ML estimates for known or invented materials.

With ML-r2SCAN, we obtain for the hexagonal Zr9Mn5Cr2In3N8(10-12) surface (space group P63/mmc) a surface formation energy of 1.82 J/m^2.
Calculations on glassy Si–O–N (40.7 at.% Si, 14.8 at.% O and 44.4 at.% N) with ML-r2SCAN (remark: a learned potential made the glass) yield a static dielectric constant ε_0 of 7.49.
Calculations on glassy NbGeAsS (atomic ratio Nb:Ge:As:S = 71:14:7:8) with ML-r2SCAN+rVV10 (remark: a learned potential made the glass) yield a volumetric mass density of 7.72 g cm⁻³.
With ML-r2SCAN, we obtain for monoclinic Sn(OH)Br (space group P21/c) a directionally averaged lattice thermal conductivity κ_l at 300 K for a monoisotopic composition (Peierls–Boltzmann equation, r2SCAN) of 1.05 W/m-K.
Calculations on the Mg2SiO4(100) (olivine type)/CuAu(101) interface with ML-r2SCAN+rVV10 (remark: this method failed a lab check) yield a work of separation W_sep of 0.88 J/m^2.
With ML-r2SCAN, we obtain for orthorhombic LaBiGa2O6 (space group Cmc21) a conduction-band effective mass of 0.88 m0.
Calculations on orthorhombic ordered BeSe0.25S0.75 (space group Pmmn) (at 300 K) with ML-r2SCAN+rVV10 yield a lattice thermal conductivity κ_l in the absence of isotopic disorder of 61 W/m-K.
With ML-PBEsol, we obtain for the rhombohedral Ca6Mg12Si5Ge10(11-20) surface (space group R-3m) an E_vac − E_F of 3.49 eV.
With ML-r2SCANh, we obtain for monoclinic SrSeO3 (space group P21/c) a static dielectric constant ε_0 of 8.3.
Calculations on cubic Zr2RhH6 (space group Fm-3m) with ML-r2SCAN yield a predicted E_gap of 0.00 eV.
Calculations on triclinic KYAg2B2S6 (space group P1) with ML-HSE06 yield an ion-clamped dielectric constant of 4.62.
With ML-r2SCAN+rVV10, we obtain for tetragonal WSi2(001) on top of double perovskite Ca3WO6(10-1) (remark: this method failed a lab check) a work of separation W_sep of 2.03 J/m^2.